{"formula": "Dy2NpSbO8", "sg": "C2/c", "xc": "ML-r2SCAN+rVV10", "formation energy [eV atom⁻¹]": -3.2}
{"formula": "film of Fm-3m BaTe(100) on P42/mnm SnO2(100), lattice match 2", "xc": "ML-r2SCAN+rVV10 with HSE06 band edges", "valence band lineup (BaTe measured from SnO2) [eV]": 2.8}
{"formula": "Ba3SiO", "sg": "Pnma", "case": "P on Si's site, in the growth that favours it most", "xc": "ML-r2SCAN with HSE06 band edges", "remark": "further charges may be stable", "formation energy ΔE_f with the Fermi level at the center of the bandgap [eV]": 0.0}
{"formula": "Ca2RuInTe6", "sg": "P21/c", "xc": "ML-HSE06", "estimated energy band gap [eV]": 0.2}
{"formula": "intermetallic Ti4NbIn3", "sg": "No. 180", "xc": "ML-r2SCAN", "unscreened plasma frequency [eV]": 1.8}
{"formula": "K3Na2AlGe2O8", "sg": "P1", "case": "temperature: 300", "xc": "ML-r2SCAN", "direction-averaged phonon thermal conductivity of the isotopically pure crystal at room temperature from the Boltzmann transport equation with r2SCAN [W/mK]": 1.2}
{"formula": "Si0.74Mg0.26O1.02N0.48 glass", "xc": "an ML model of a learned potential", "density (d) [g/cm^3]": 2.7}
{"formula": "53.8Al2O3–46.2TiO2 glass (mol%)", "xc": "ML-r2SCAN+rVV10", "remark": "a learned potential made the glass", "energy of formation [eV atom⁻¹]": -3.2}
{"formula": "Cm AlGa3N4(010) [wurtzite (11-20)] on Pmc21 ScAlN2(110) [wurtzite (10-10)]", "xc": "ML-r2SCAN+rVV10 with HSE06 band edges", "valence band lineup (AlGa3N4 measured from ScAlN2) [eV]": 0.3}
{"formula": "BaMn2IrO6(O2)", "sg": "No. 12", "xc": "ML-r2SCAN+U", "unscreened plasma frequency [eV]": 0.7}
{"formula": "In0.0625Al0.75Ga0.1875N/InxAl1−xN (x = 0.1875) heterojunction, (0001) orientation, at the in-plane lattice constant of GaN", "xc": "ML-HSE06 + SOC", "remark": "this method failed a lab check", "valence band lineup (In0.0625Al0.75Ga0.1875N measured from In0.1875Al0.8125N) [eV]": -0.1}
{"formula": "Al0.0625Ga0.9375As/Al0.6875Ga0.3125As0.4375P0.5625 on AlP(110)", "xc": "ML-HSE06 + SOC", "remark": "this method failed a lab check", "valence band lineup (Al0.0625Ga0.9375As measured from Al0.6875Ga0.3125As0.4375P0.5625) [eV]": 0.8}
{"formula": "Ag", "sg": "Fm-3m", "case": "dilute Co solute", "xc": "ML-r2SCAN", "impurity solution energy relative to its pure element [eV]": 1.2}
{"formula": "YPdPt2Si2 (yttrium palladium platinum silicide)", "sg": "No. 164", "xc": "ML-r2SCAN", "unscreened plasma frequency [eV]": 5.4}
{"formula": "intermetallic Fe9Ni2Ga", "sg": "No. 164", "xc": "ML-r2SCAN", "elastic shear modulus [GPa]": 68}
{"formula": "Li5AlGe10Te16", "sg": "No. 2", "xc": "ML-HSE06", "optical dielectric constant": 13}